Estimates from a network trained on simulations for known or invented materials (not first-principles results):

* Na2ZrO3 (C2/m), (11-2) surface, from the bulk band edges: ML-r²SCAN ionization potential 5.50 eV
* orthorhombic HfBa2O4(010) slab (Pbam), from the bulk band edges: ML-r²SCAN ionization potential 3.51 eV
* rhombohedral MoGaF6(10-14) slab (R-3), from the bulk band edges: ML-HSE06 ionization potential 8.30 eV
* hexagonal AlBe2MgP3(10-10) slab (P63), from the bulk band edges: ML-r²SCAN+rVV10 ionization potential 5.00 eV
* monoclinic ordered CsZn2GeAs0.5P2.5(001) slab (C2), from the bulk band edges: ML-HSE06 ionization potential 1.88 eV
* GeTiO4 (C2/c), (021) surface, from the bulk band edges: ML-HSE06 ionization potential 9.10 eV
* monoclinic ScSr2SbO6(10-1) slab, from the bulk band edges: ML-r²SCAN+U ionization potential 6.66 eV
* hexagonal Na6SeS5(10-10) slab (P-62m), from the bulk band edges: ML-HSE06 ionization potential 4.33 eV
* monoclinic SmNaP4O12(011) slab (P21/c), from the bulk band edges: ML-HSE06 (remark: 4f levels left out) ionization potential 9.19 eV
* trigonal Sr24Sb7B8O24P(10-10) slab (P-3m1), from the bulk band edges: ML-r²SCAN+U ionization potential 3.30 eV
* monoclinic Co3Fe8O16H2(20-1) slab (Cm), from the bulk band edges: ML-r²SCAN ionization potential 5.67 eV
* K2SrBe2Cl8 (R-3m), (0001) surface, from the bulk band edges: ML-HSE06 ionization potential 7.50 eV
* orthorhombic WO3(100) slab (P212121), from the bulk band edges: ML-HSE06 ionization potential 9.41 eV
* monoclinic YO2H(100) slab (P21/m), from the bulk band edges: ML-HSE06 ionization potential 5.99 eV
* monoclinic TaK5O5(110) slab (C2/m), from the bulk band edges: ML-HSE06 ionization potential 3.33 eV
* tetragonal Gd2EuO4I(102) slab (P4/mmm), from the bulk band edges: ML-HSE06 ionization potential 5.86 eV
* tetragonal Zn3Be2SeS4(1110) slab (I-4m2), from the bulk band edges: ML-r²SCAN ionization potential 6.23 eV
* HfO2 (Pbca), (001) surface, from the bulk band edges: ML-HSE06 ionization potential 9.04 eV
* rhombohedral CrAl3O6(10-11) slab (R-3), from the bulk band edges: ML-HSE06 ionization potential 7.69 eV
* LiSrAs3O9 (P-1), (010) surface, from the bulk band edges: ML-r²SCAN ionization potential 8.21 eV
* Bi2S3 (P2221), (110) surface, from the bulk band edges: ML-HSE06 ionization potential 6.10 eV
* triclinic Al2FeO4(12-1) slab (P1), from the bulk band edges: ML-r²SCAN+U ionization potential 4.84 eV
* CaZrO3 (P21/c), (100) surface, from the bulk band edges: ML-HSE06 ionization potential 6.97 eV
* PdP2 (C2/c), (11-1) surface, from the bulk band edges: ML-r²SCAN ionization potential 5.23 eV
* cubic Zr3N4(110) slab (I-43d), from the bulk band edges: ML-r²SCAN ionization potential 3.10 eV
* tetragonal MgCaAsF(102) slab (P4/nmm), from the bulk band edges: ML-r²SCAN ionization potential 4.14 eV
* orthorhombic ordered Sc0.5Ga0.5N(010) slab (Pmn21), from the bulk band edges: ML-HSE06 ionization potential 4.85 eV
* cubic PdRb2Br6(111) slab (Fm-3m), from the bulk band edges: ML-r²SCAN+rVV10 ionization potential 6.38 eV
* trigonal Sr3P2O2S6(11-23) slab (P-3m1), from the bulk band edges: ML-HSE06 ionization potential 5.90 eV
* ZrZn8PtO19 (P21/m), (10-1) surface, from the bulk band edges: ML-r²SCAN ionization potential 5.73 eV
* monoclinic Gd3La9OCl34(12-2) slab (Pm), from the bulk band edges: ML-r²SCAN ionization potential 7.71 eV
* Al2GeO5 (Pnnm), (101) surface, from the bulk band edges: ML-HSE06 ionization potential 8.73 eV